These calculated values have been blurred a little, so none is exact

With approximate HSE06, we obtain for Ga on Hf's site next to Sr on Hf's site in HfZrO4 (Pc) (an ordered alloy) (remark: the host may rearrange around Ga_Hf–Sr_Hf(0)) a binding energy of the complex ((Ga_{Hf}-Sr_{Hf})^{0} formed from Ga_{Hf}^{0} + Sr_{Hf}^{0}, energy released on pairing) of 1.05 eV. With approximate HSE06, we obtain for Ge_{Zr}–Ge_{Zr} in monoclinic zirconium dioxide (P21/c, No. 14) a binding energy of the complex (neutral pair from neutral constituents, energy released on pairing) of 0.44 eV. With approximate HSE06, we obtain for C_{Al}–F_{O} in alpha-aluminum oxide (R-3c, No. 167) (remark: C_Al–F_O can rearrange into a lower defect) a binding energy of the complex ((C_{Al}-F_{O})^{+1} formed from C_{Al}^{0} + F_{O}^{+1}, energy released on pairing) of 1.31 eV. With approximate HSE06, we obtain for F on O's site next to a vacancy of Si in α-quartz SiO2 (P3221) (remark: the host may rearrange around F_O(0)) a binding energy of the complex (neutral pair from neutral constituents, energy released on pairing) of 5.93 eV. Calculations on Ge_{Al}–Li_{Al} in aluminum nitride with approximate HSE06 yield a binding energy of the complex (neutral pair from neutral constituents, energy released on pairing) of 4.91 eV. Calculations on Ga on Si's site next to O on C's site in 4H-SiC (P63mc) with approximate HSE06 yield a binding energy of the complex ((Ga_{Si}-O_{C})^{+1} formed from Ga_{Si}^{-1} + O_{C}^{+2}, energy released on pairing) of 2.21 eV. With approximate HSE06, we obtain for C_{S}–Re_{W} in 2H-tungsten disulfide (P63/mmc, No. 194) (remark: the donor level of Re_W is probably too deep) a binding energy of the complex ((C_{S}-Re_{W})^{0} formed from C_{S}^{-1} + Re_{W}^{+1}, energy released on pairing) of 0.58 eV. With approximate HSE06, we obtain for C_{Ga}–V_{Ga} in gallium nitride a binding energy of the complex ((C_{Ga}-V_{Ga})^{+1} formed from C_{Ga}^{+1} + V_{Ga}^{0}, energy released on pairing) of 1.26 eV. With approximate HSE06, we obtain for Hf_{La}–Hf_{La} in hexagonal lanthana (P-3m1, No. 164) a binding energy of the complex (Fermi energy at mid-gap, energy released on pairing) of 0.13 eV. With approximate HSE06, we obtain for Sn_{C}–C_{i} in diamond (carbon) (remark: Sn_C–C_i(0) may not be converged) a binding energy of the complex ((Sn_{C}-C_{i})^{0} formed from Sn_{C}^{0} + C_{i}^{0}, energy released on pairing) of 2.45 eV. Calculations on P_{Si}–H_{i} in sinoite (disilicon dinitride oxide) with approximate HSE06 yield a binding energy of the complex ((P_{Si}-H_{i})^{0} formed from P_{Si}^{+1} + H_{i}^{-1}, energy released on pairing) of 1.8 eV. With approximate HSE06, we obtain for W_{Hf}–Y_{Hf} in monoclinic hafnia (remark: the host may rearrange around Y_Hf(+1)) a binding energy of the complex (Fermi level at the host's own trapped hole's level, energy released on pairing) of 0.46 eV.